Estimated by a model fitted to DFT

ML-predicted r²SCAN+rVV10 run on Pbca PdSe2(001) on I-42d MgSiAs2(001) finished: interface separation energy = 0.58 J/m2
ML-predicted r²SCAN+rVV10 run on Fddd TiSi2(001) on Fm-3m Li2O(111) (remark: this method failed a lab check: work of separation) finished: interface separation energy = 0.73 J/m2
ML-predicted r²SCAN+rVV10 run on P63/mmc Ta3AlC2(0001) on Pm-3m ZrRh3(111) finished: interface separation energy = 5.35 J/m2
ML-predicted r²SCAN+rVV10 run on I4/mcm TiSb2(110) on R-3m Ti5Al2C3(0001) finished: interface separation energy = 3.15 J/m2
ML-predicted r²SCAN+rVV10 run on antifluorite Na2Te(110) on rhombohedral LaSb5O12(10-14) finished: interface separation energy = 0.89 J/m2
ML-predicted r²SCAN+rVV10 run on cubic NdSe(100) on TaN(10-10) (P-6m2) finished: interface separation energy = 2 J/m2
ML-predicted r²SCAN+rVV10 run on P21/m TaSe3(001) on Fd-3m TiW(100) [bcc (100)] finished: interface separation energy = 2.73 J/m2
ML-predicted r²SCAN+rVV10 run on Ca(111) on KBr(001) (rock salt structure) (remark: this method failed a lab check: a work of adhesion's change between two substrates) finished: work of interfacial separation per unit area = 0.22 J/m2
ML-predicted r²SCAN+rVV10 run on hexagonal Zr(10-11) on hexagonal K3Sb(0001) (remark: this method failed a lab check: work of separation) finished: interface separation energy = 0.87 J/m2
ML-predicted r²SCAN+rVV10 run on CuPd(110) on W2B(101) (CuAl2 structure) (remark: this method has passed no lab check, and failed one on pairs that react) finished: work of interfacial separation per unit area = 4.31 J/m2
ML-predicted r²SCAN+rVV10 run on K(110) on NbSi2(11−21) (C40 structure) (remark: this method has passed no lab check, and failed one on pairs that react) finished: work of interfacial separation per unit area = 1.01 J/m2
ML-predicted r²SCAN+rVV10 run on cubic FeNi3(100) on orthorhombic CaSO4(010) (remark: this method failed a lab check: work of separation) finished: interface separation energy = 0.61 J/m2
ML-predicted r²SCAN+rVV10 run on Pnma HfSi(210) on P4/nmm Ba2OTe(001) (remark: this method failed a lab check: work of separation) finished: interface separation energy = 0.88 J/m2
ML-predicted r²SCAN+rVV10 run on cubic YbHg(100) on orthorhombic perovskite GdGaO3(100) (remark: this method failed a lab check: work of separation) finished: interface separation energy = 1.63 J/m2
ML-predicted r²SCAN+rVV10 run on Sr(111)/NiSi(111) interface (remark: this method has passed no lab check, and failed one on pairs that react) finished: work of interfacial separation per unit area = 2 J/m2
ML-predicted r²SCAN+rVV10 run on B2 HoHg(100) on A15 W(111) finished: interface separation energy = 3.97 J/m2
ML-predicted r²SCAN+rVV10 run on body-centered cubic Na(100) on inverse perovskite Ti3InN(100) finished: interface separation energy = 0.86 J/m2
ML-predicted r²SCAN+rVV10 run on Im-3m Fe(100) on I4/mmm Mn2Au(110) finished: interface separation energy = 3.22 J/m2
ML-predicted r²SCAN+rVV10 run on P6/mmm TaB2(10-11) on Pm-3m LaZn(111) finished: interface separation energy = 2.48 J/m2
ML-predicted r²SCAN+rVV10 run on rhombohedral La4Ti3O12(0001) on ilmenite-type CaSnO3(0001) finished: interface separation energy = 1.99 J/m2
ML-predicted r²SCAN+rVV10 run on Sc(0001)/Si-terminated RuSi(111) interface (remark: this method has passed no lab check, and failed one on pairs that react) finished: work of interfacial separation per unit area = 3.86 J/m2
ML-predicted r²SCAN+rVV10 run on cubic Laves phase YRh2(111) on trigonal CaZn2P2(0001) (remark: this method failed a lab check: work of separation) finished: interface separation energy = 2.43 J/m2
ML-predicted r²SCAN+rVV10 run on P-3c1 Mg4Nb2O9(0001) on F-43m BN(111)B finished: interface separation energy = 2.43 J/m2
ML-predicted r²SCAN+rVV10 run on Fe(110)/B-terminated ScB2(0001) interface (remark: this method has passed no lab check, and failed one on pairs that react) finished: work of interfacial separation per unit area = 5.5 J/m2
ML-predicted r²SCAN+rVV10 run on anti-ThCr2Si2-type Gd2BiO2(001) on cubic TiNiSn(100) (remark: this method failed a lab check: work of separation) finished: interface separation energy = 2.24 J/m2
ML-predicted r²SCAN+rVV10 run on P21/c As2Se3(010) on I-42m Cu2CdGeTe4(110) finished: interface separation energy = 0.41 J/m2
ML-predicted r²SCAN+rVV10 run on orthorhombic BaPdS2(010) on NaCl-type TmN(100) finished: interface separation energy = 0.71 J/m2
ML-predicted r²SCAN+rVV10 run on hexagonal Ti2AlC(0001) on B3 BeTe(111)B (remark: this method failed a lab check: work of separation) finished: interface separation energy = 2.33 J/m2
ML-predicted r²SCAN+rVV10 run on Zn(0001)/MgTiO3(0001) interface (remark: this method failed a lab check: a work of adhesion's change between two substrates) finished: work of interfacial separation per unit area = 0.71 J/m2
ML-predicted r²SCAN+rVV10 run on cubic Cu3Au(100) on orthorhombic Rh2O3(100) (remark: this method failed a lab check: work of separation) finished: interface separation energy = 2.61 J/m2
ML-predicted r²SCAN+rVV10 run on orthorhombic LaGaO3(001) on cubic Li2Te(110) finished: interface separation energy = 1.07 J/m2
ML-predicted r²SCAN+rVV10 run on tetragonal Mo2N(101) on trigonal Ti6O(10-10) finished: interface separation energy = 5.05 J/m2